Machine-learning estimates, not calculations

{"formula": "hexagonal Ta5N6(10-10)/tetragonal Nb5Si3(100) interface", "xc": "surrogate r2SCAN+rVV10", "work of separation (WoS) [J/m2]": 4.52}
{"formula": "tetragonal CoSn2(110)/orthorhombic YFeO3(110) interface", "xc": "surrogate r2SCAN+rVV10", "remark": "this method failed a lab check: work of separation", "work of separation (WoS) [J/m2]": 1.33}
{"formula": "L10 MnPt(101)/cubic MgSe2(100) interface", "xc": "surrogate r2SCAN+rVV10", "remark": "this method failed a lab check: work of separation", "work of separation (WoS) [J/m2]": 1.49}
{"formula": "tetragonal NbP(101)/orthorhombic Cu2GeTe3(010) interface", "xc": "surrogate r2SCAN+rVV10", "work of separation (WoS) [J/m2]": 1.91}
{"formula": "antiperovskite Na3OCl(110)/scheelite-type ZrGeO4(112) interface", "xc": "surrogate r2SCAN+rVV10", "work of separation (WoS) [J/m2]": 0.77}
{"formula": "trigonal InSiTe3(0001)/hexagonal InN(0001)A interface", "xc": "surrogate r2SCAN+rVV10", "work of separation (WoS) [J/m2]": 1.33}
{"formula": "Re(0001) on IrO2(100) (rutile structure)", "xc": "surrogate r2SCAN+rVV10", "remark": "this method has passed no lab check, and failed one on pairs that react", "interfacial cleavage energy [J/m2]": 3.83}
{"formula": "tetragonal CoPt(100)/monoclinic TaSe3(10-1) interface", "xc": "surrogate r2SCAN+rVV10", "work of separation (WoS) [J/m2]": 1.34}
{"formula": "cubic Fe3O4(100)/B2 HoRh(111) interface", "xc": "surrogate r2SCAN+rVV10", "work of separation (WoS) [J/m2]": 2.94}
{"formula": "D022 NbGa3(001)/tetragonal YSi2(001) interface", "xc": "surrogate r2SCAN+rVV10", "work of separation (WoS) [J/m2]": 3.56}
{"formula": "Td-WTe2(001)/cubic TaC(100) interface", "xc": "surrogate r2SCAN+rVV10", "work of separation (WoS) [J/m2]": 0.89}
{"formula": "tetragonal ZrO2(100)/hexagonal ZnO(11-20) interface", "xc": "surrogate r2SCAN+rVV10", "work of separation (WoS) [J/m2]": 1.57}
{"formula": "Pnma NiGe(001) on Pm-3m ScRh3(110)", "xc": "surrogate r2SCAN+rVV10", "work of separation (WoS) [J/m2]": 4.06}
{"formula": "cubic Ir(110)/δ-UO3(100) interface", "xc": "surrogate r2SCAN+rVV10", "remark": "this method failed a lab check: work of separation", "work of separation (WoS) [J/m2]": 1.41}
{"formula": "orthorhombic HfSi(210)/tetragonal Ba2OTe(001) interface", "xc": "surrogate r2SCAN+rVV10", "remark": "this method failed a lab check: work of separation", "work of separation (WoS) [J/m2]": 0.88}
{"formula": "Fm-3m Cu(111) on P-3m1 Pd3P2S8(0001)", "xc": "surrogate r2SCAN+rVV10", "remark": "this method failed a lab check: work of separation", "work of separation (WoS) [J/m2]": 0.57}
{"formula": "tetragonal Zr2Ni(101)/hexagonal FeSn(20-21) interface", "xc": "surrogate r2SCAN+rVV10", "work of separation (WoS) [J/m2]": 3.28}
{"formula": "CsCl-type HoHg(110)/MAX-phase Zr2InN(0001) interface", "xc": "surrogate r2SCAN+rVV10", "work of separation (WoS) [J/m2]": 2.8}
{"formula": "cubic HfW2(100)/cubic NbO(100) interface", "xc": "surrogate r2SCAN+rVV10", "work of separation (WoS) [J/m2]": 4.22}
{"formula": "tetragonal W5Si3(110)/C15 NdPt2(110) interface", "xc": "surrogate r2SCAN+rVV10", "work of separation (WoS) [J/m2]": 3.72}
{"formula": "tetragonal TiAlN2(110) [rock salt (100)]/cubic GeTe(100) interface", "xc": "surrogate r2SCAN+rVV10", "remark": "this method failed a lab check: work of separation", "work of separation (WoS) [J/m2]": 1.26}
{"formula": "TiAl(101) on top of IrO2(101)", "xc": "surrogate r2SCAN+rVV10", "remark": "this method has passed no lab check, and failed one on pairs that react", "interfacial cleavage energy [J/m2]": 5.21}
{"formula": "fcc Al(100)/tetragonal BaMoO4(101) interface", "xc": "surrogate r2SCAN+rVV10", "remark": "this method failed a lab check: work of separation", "work of separation (WoS) [J/m2]": 0.57}
{"formula": "rhombohedral PdCoO2(0001)/cubic Ca3SnO(110) interface", "xc": "surrogate r2SCAN+rVV10", "remark": "this method failed a lab check: work of separation", "work of separation (WoS) [J/m2]": 3.69}
{"formula": "α-V3S(100)/rutile IrO2(100) interface", "xc": "surrogate r2SCAN+rVV10", "work of separation (WoS) [J/m2]": 4.93}
{"formula": "monoclinic Pt3Si(110)/monoclinic Nb6C5(11-1) interface", "xc": "surrogate r2SCAN+rVV10", "work of separation (WoS) [J/m2]": 3.67}
{"formula": "hexagonal Dy(0001)/cubic Rb2TeCl6(111) interface", "xc": "surrogate r2SCAN+rVV10", "remark": "this method failed a lab check: work of separation", "work of separation (WoS) [J/m2]": 1.79}
{"formula": "monoclinic Nb2O5(111)/hexagonal CdS(11-20) interface", "xc": "surrogate r2SCAN+rVV10", "work of separation (WoS) [J/m2]": 0.48}
{"formula": "Sr(111) on top of ZrC(001)", "xc": "surrogate r2SCAN+rVV10", "remark": "this method has passed no lab check, and failed one on pairs that react", "interfacial cleavage energy [J/m2]": 1.24}
{"formula": "1T'-MoTe2(001)/orthorhombic ZrTe5(010) interface", "xc": "surrogate r2SCAN+rVV10", "work of separation (WoS) [J/m2]": 0.21}
{"formula": "Fm-3m Au(111) on F-43m ZnS(100)", "xc": "surrogate r2SCAN+rVV10", "remark": "this method failed a lab check: work of separation", "work of separation (WoS) [J/m2]": 0.94}
{"formula": "cubic ScS(100)/rhombohedral NaInSe2(10-14) interface", "xc": "surrogate r2SCAN+rVV10", "remark": "this method failed a lab check: work of separation", "work of separation (WoS) [J/m2]": 0.81}